Surrogate-model predictions for possibly hypothetical materials (not calculations)

We ran ML-HSE06 + SOC on GaAs/In0.125Al0.875As on In0.125Ga0.875As(001) (remark: this method failed a lab check) and found that its valence band discontinuity ΔEv (positive if higher in the first layer) is 0.50 eV.
We ran ML-HSE06 + SOC on the interface of In0.1875Ga0.8125P with GaP0.6875Sb0.3125, pseudomorphic on GaAs(110) (remark: this method failed a lab check) and found that its valence band discontinuity ΔEv (positive if higher in the first layer) is -0.53 eV.
We ran ML-HSE06 + SOC on the interface of In0.25Ga0.75N with Mg0.25Cd0.25Zn0.5O, pseudomorphic on ZnO(0001) (remark: this method failed a lab check) and found that its valence band discontinuity ΔEv (positive if higher in the first layer) is 0.30 eV.
When the interface of Al0.0625Ga0.9375As0.9375Sb0.0625 with AlAs, pseudomorphic on GaAs0.625Sb0.375(001) is calculated with ML-HSE06 + SOC (remark: this method failed a lab check), the valence band discontinuity ΔEv (positive if higher in the first layer) is 0.61 eV.
We ran ML-HSE06 + SOC on the interface of GaAs with In0.0625Al0.8125Ga0.125As0.1875P0.8125, pseudomorphic on GaAs(001) (remark: this method failed a lab check) and found that its valence band discontinuity ΔEv (positive if higher in the first layer) is 0.73 eV.
When In0.3125Ga0.6875As0.6875P0.3125/Al0.9375Ga0.0625As0.375P0.625 on GaAs(001) is calculated with ML-HSE06 + SOC (remark: this method failed a lab check), the valence band discontinuity ΔEv (positive if higher in the first layer) is 0.68 eV.
We ran ML-HSE06 + SOC on In0.4375Al0.1875Ga0.375As0.625P0.375/In0.125Al0.875As0.375P0.625 on AlAs0.6Sb0.4(001) (remark: this method failed a lab check) and found that its valence band discontinuity ΔEv (positive if higher in the first layer) is 0.30 eV.
We ran ML-HSE06 + SOC on In0.375Ga0.625As0.75P0.25/In0.25Al0.375Ga0.375As on In0.55Ga0.45As(001) (remark: this method failed a lab check) and found that its valence band discontinuity ΔEv (positive if higher in the first layer) is 0.11 eV.
When the interface of In0.125Ga0.875As0.125Sb0.875 with GaAs0.375Sb0.625, pseudomorphic on InP(001) is calculated with ML-HSE06 + SOC (remark: this method failed a lab check), the valence band discontinuity ΔEv (positive if higher in the first layer) is 0.29 eV.
When In0.1875Ga0.8125As0.9375Sb0.0625/AlAs0.1875P0.0625Sb0.75 on InAs(110) is calculated with ML-HSE06 + SOC (remark: this method failed a lab check), the valence band discontinuity ΔEv (positive if higher in the first layer) is 0.19 eV.
We ran ML-HSE06 + SOC on the interface of In0.1875Ga0.8125P with ZnS0.375Se0.625, pseudomorphic on ZnS0.125Se0.875(001) (remark: this method failed a lab check) and found that its valence band discontinuity ΔEv (positive if higher in the first layer) is 0.64 eV.
We ran ML-HSE06 + SOC on the interface of ZnS0.875Se0.125 with Al0.875Ga0.125As, pseudomorphic on Zn0.4375Mg0.5625S(110) (remark: this method failed a lab check) and found that its valence band discontinuity ΔEv (positive if higher in the first layer) is -1.22 eV.
When the interface of Hg0.4375Cd0.5625S with InAs0.4375P0.5625, pseudomorphic on In0.81Al0.19As(001) is calculated with ML-HSE06 + SOC (remark: this method failed a lab check), the valence band discontinuity ΔEv (positive if higher in the first layer) is -0.62 eV.
We ran ML-HSE06 + SOC on the interface of In0.1875Al0.8125N with In0.0625Al0.875Ga0.0625N, pseudomorphic on Al0.1875Ga0.8125N(0001) (remark: this method failed a lab check) and found that its valence band discontinuity ΔEv (positive if higher in the first layer) is 0.21 eV.
When the interface of GaAs0.25Sb0.75 with In0.625Al0.375As, pseudomorphic on InP(001) is calculated with ML-HSE06 + SOC (remark: this method failed a lab check), the valence band discontinuity ΔEv (positive if higher in the first layer) is 0.81 eV.
When In0.5Ga0.5As/Al0.75Ga0.25As on In0.4375Al0.5625As(001) is calculated with ML-HSE06 + SOC (remark: this method failed a lab check), the valence band discontinuity ΔEv (positive if higher in the first layer) is 0.30 eV.
We ran ML-HSE06 + SOC on In0.3125Ga0.6875As0.5Sb0.5/In0.8125Al0.1875As on In0.8125Al0.1875As(001) (remark: this method failed a lab check) and found that its valence band discontinuity ΔEv (positive if higher in the first layer) is 0.48 eV.
When the interface of In0.0625Al0.9375P with ZnS0.625Te0.375, pseudomorphic on GaAs(001) is calculated with ML-HSE06 + SOC (remark: this method failed a lab check), the valence band discontinuity ΔEv (positive if higher in the first layer) is -0.34 eV.
When the interface of Zn0.625Mg0.375S0.9375Te0.0625 with Al0.25Ga0.75P, pseudomorphic on AlAs0.9375P0.0625(001) is calculated with ML-HSE06 + SOC (remark: this method failed a lab check), the valence band discontinuity ΔEv (positive if higher in the first layer) is -0.91 eV.
When the interface of GaSb with In0.875Al0.125P, pseudomorphic on InP(001) is calculated with ML-HSE06 + SOC (remark: this method failed a lab check), the valence band discontinuity ΔEv (positive if higher in the first layer) is 1.30 eV.
When the interface of AlAs0.9375Sb0.0625 with Zn0.25Cd0.1875Mg0.5625Se, pseudomorphic on GaP(001) is calculated with ML-HSE06 + SOC (remark: this method failed a lab check), the valence band discontinuity ΔEv (positive if higher in the first layer) is 1.07 eV.
We ran ML-HSE06 + SOC on the interface of GaAs0.4375Sb0.5625 with In0.5Ga0.5As, pseudomorphic on InP(001) (remark: this method failed a lab check) and found that its valence band discontinuity ΔEv (positive if higher in the first layer) is 0.43 eV.
When AlAs0.3125Sb0.6875/In0.75Ga0.25As0.875Sb0.125 on In0.0625Ga0.9375Sb(001) is calculated with ML-HSE06 + SOC (remark: this method failed a lab check), the valence band discontinuity ΔEv (positive if higher in the first layer) is -0.08 eV.
When the interface of In0.1875Al0.5Ga0.3125As with Al0.125Ga0.875P, pseudomorphic on InP(001) is calculated with ML-HSE06 + SOC (remark: this method failed a lab check), the valence band discontinuity ΔEv (positive if higher in the first layer) is -0.07 eV.
We ran ML-HSE06 + SOC on the interface of In0.1875Al0.8125As0.8125P0.1875 with Al0.875Ga0.125As0.8125P0.1875, pseudomorphic on GaAs(001) (remark: this method failed a lab check) and found that its valence band discontinuity ΔEv (positive if higher in the first layer) is 0.08 eV.
When the interface of In0.625Ga0.375P with In0.5625Ga0.4375P, pseudomorphic on GaAs(001) is calculated with ML-HSE06 + SOC (remark: this method failed a lab check), the valence band discontinuity ΔEv (positive if higher in the first layer) is 0.03 eV.
When the interface of ZnS0.125Se0.875 with Hg0.0625Mg0.9375S, pseudomorphic on In0.75Al0.25P(110) is calculated with ML-HSE06 + SOC (remark: this method failed a lab check), the valence band discontinuity ΔEv (positive if higher in the first layer) is 1.22 eV.
We ran ML-HSE06 + SOC on Al0.25Ga0.75As/Al0.0625Ga0.9375As0.375P0.625 on GaP(001) (remark: this method failed a lab check) and found that its valence band discontinuity ΔEv (positive if higher in the first layer) is 0.29 eV.
We ran ML-HSE06 + SOC on the interface of InP0.0625Sb0.9375 with Zn0.125Cd0.875Te, pseudomorphic on CdTe(110) (remark: this method failed a lab check) and found that its valence band discontinuity ΔEv (positive if higher in the first layer) is 0.69 eV.
We ran ML-HSE06 + SOC on the interface of GaP0.0625Sb0.9375 with In0.625Al0.375As, pseudomorphic on InAs(001) (remark: this method failed a lab check) and found that its valence band discontinuity ΔEv (positive if higher in the first layer) is 0.65 eV.
We ran ML-HSE06 + SOC on the interface of In0.5Ga0.5As with MgSe, pseudomorphic on InAs0.0625P0.9375(110) (remark: this method failed a lab check) and found that its valence band discontinuity ΔEv (positive if higher in the first layer) is 1.90 eV.
When Zn0.0625Cd0.9375Te/CdSe0.3125Te0.6875 on MgTe(001) is calculated with ML-HSE06 + SOC (remark: this method failed a lab check), the valence band discontinuity ΔEv (positive if higher in the first layer) is 0.14 eV.